Calculated results with some random noise added

approximate HSE06 gives an As–F defect pair (As(Si)–F(i)) in 4H-SiC an association energy (isolated defects minus complex) for neutral pair from neutral constituents of 3.17 eV. approximate HSE06 predicts that a Sc–vacancy defect pair (Sc(Hf)–V(O)) in baddeleyite-type HfO2 has an association energy (isolated defects minus complex) for Sc(Hf)′ + V(O)× -> (Sc(Hf)–V(O))′ of -0.26 eV. approximate HSE06 gives Fe on Ga's site next to Ge on Ga's site in wurtzite GaN (space group P63mc) an association energy (isolated defects minus complex) for neutral pair from neutral constituents of 0.83 eV. approximate HSE06 predicts that C on Si's site next to P on Si's site in zinc-blende SiGe (space group F-43m) (an ordered alloy) (remark: C_Si–P_Si(+1) can rearrange into a lower defect; C_Si(0) can rearrange into a lower defect; P_Si(+1) can rearrange into a lower defect) has an association energy (isolated defects minus complex) for C(Si)× + P(Si)• -> (C(Si)–P(Si))• of 0.44 eV. approximate HSE06 predicts that a Ta–Zn defect pair (Ta(Sn)–Zn(Sn)) in rutile SnO2 has an association energy (isolated defects minus complex) for Ta(Sn)• + Zn(Sn)′ -> (Ta(Sn)–Zn(Sn))× of 0.74 eV. approximate HSE06 gives a Sr–H defect pair (Sr(La)–H(i)) in rhombohedral perovskite LaAlO3 an association energy (isolated defects minus complex) for n-type limit, E_F = E_c of -0.13 eV. approximate HSE06 predicts that a F–vacancy defect pair (F(O)–V(O)) in C-type Y2O3 has an association energy (isolated defects minus complex) for F(O)• + V(O)• -> (F(O)–V(O))•• of -0.54 eV. approximate HSE06 predicts that an Al–B defect pair (Al(Mg)–B(Mg)) in magnesium oxide (MgO) (remark: Al_Mg–B_Mg can rearrange into a lower defect) has an association energy (isolated defects minus complex) for Al(Mg)• + B(Mg)• -> (Al(Mg)–B(Mg))•• of -0.05 eV. approximate HSE06 gives a Cl–N defect pair (Cl(O)–N(O)) in corundum (Al2O3) an association energy (isolated defects minus complex) for Cl(O)• + N(O)• -> (Cl(O)–N(O))•• of -0.49 eV. approximate HSE06 predicts that a Ga–S defect pair (Ga(Si)–S(Si)) in Si has an association energy (isolated defects minus complex) for Ga(Si)′ + S(Si)• -> (Ga(Si)–S(Si))× of 1.32 eV. approximate HSE06 predicts that a Ge–vacancy defect pair (Ge(Al)–V(N)) in aluminum nitride (AlN) has an association energy (isolated defects minus complex) for Ge(Al)• + V(N)•• -> (Ge(Al)–V(N))••• of -0.7 eV. approximate HSE06 gives C on N's site next to Ti on Si's site in β-Si3N4 (space group P63/m) an association energy (isolated defects minus complex) for C(N)′ + Ti(Si)′ -> (C(N)–Ti(Si))′′ of -0.99 eV. approximate HSE06 gives Si on In's site next to a vacancy of In in CuAu-I ordered InGaAs2 (space group P-4m2) (an ordered alloy) (remark: v_In can rearrange into a lower defect) an association energy (isolated defects minus complex) for Si(In)• + V(In)′′ -> (Si(In)–V(In))′ of 0.47 eV. approximate HSE06 predicts that C on N's site next to interstitial H in BN (space group F-43m) has an association energy (isolated defects minus complex) for neutral pair from neutral constituents of 5.13 eV. approximate HSE06 gives a F–F defect pair (F(i)–F(i)) in bixbyite In2O3 (remark: F_i–F_i can rearrange into a lower defect; F_i can rearrange into a lower defect) an association energy (isolated defects minus complex) for F(i)′ + F(i)× -> (F(i)–F(i))′ of 0.1 eV. approximate HSE06 predicts that a Ga–H defect pair (Ga(Hf)–H(i)) in hafnium zirconium oxide (HfZrO4) (space group #7) (atomically ordered alloy) has an association energy (isolated defects minus complex) for Ga(Hf)× + H(i)• -> (Ga(Hf)–H(i))• of 0.48 eV. approximate HSE06 gives a Li–Zn defect pair (Li(Zn)–Zn(Ga)) in indium gallium zinc oxide (InGaZnO4) (space group #10) (atomically ordered alloy) an association energy (isolated defects minus complex) for neutral pair from neutral constituents of 0.36 eV. approximate HSE06 gives In on Ga's site next to Ti on Ga's site in β-Ga2O3 (space group C2/m) an association energy (isolated defects minus complex) for In(Ga)× + Ti(Ga)× -> (In(Ga)–Ti(Ga))× of 0.02 eV. approximate HSE06 gives a C–N defect pair (C(O)–N(O)) in alpha-quartz SiO2 an association energy (isolated defects minus complex) for C(O)• + N(O)× -> (C(O)–N(O))• of 4.65 eV. approximate HSE06 gives an Al–Al defect pair (Al(La)–Al(La)) in A-type La2O3 an association energy (isolated defects minus complex) for Al(La)× + Al(La)× -> (Al(La)–Al(La))× of 0.31 eV. approximate HSE06 gives F on O's site next to Si on Ge's site in rutile GeO2 (space group P42/mnm) an association energy (isolated defects minus complex) for neutral pair from neutral constituents of -0.13 eV. approximate HSE06 gives interstitial H next to interstitial H in Cu2O (space group Pn-3m) (remark: the host may rearrange around H_i–H_i(-2); the host may rearrange around H_i(-1)) an association energy (isolated defects minus complex) for n-type limit, E_F = E_c of 0.54 eV. approximate HSE06 predicts that an Al–Mg defect pair (Al(Ti)–Mg(Ti)) in anatase TiO2 has an association energy (isolated defects minus complex) for n-type limit, E_F = E_c of 0.13 eV. approximate HSE06 predicts that an Al–Sr defect pair (Al(Zr)–Sr(Zr)) in monoclinic ZrO2 (remark: the host may rearrange around Al_Zr–Sr_Zr(0); the host may rearrange around Sr_Zr(0)) has an association energy (isolated defects minus complex) for neutral pair from neutral constituents of 1.22 eV. approximate HSE06 gives a Mg–vacancy defect pair (Mg(Ga)–V(Ga)) in gallium arsenide (GaAs) (remark: Mg_Ga–v_Ga can rearrange into a lower defect; v_Ga can rearrange into a lower defect) an association energy (isolated defects minus complex) for Mg(Ga)′ + V(Ga)′ -> (Mg(Ga)–V(Ga))′′ of 0 eV.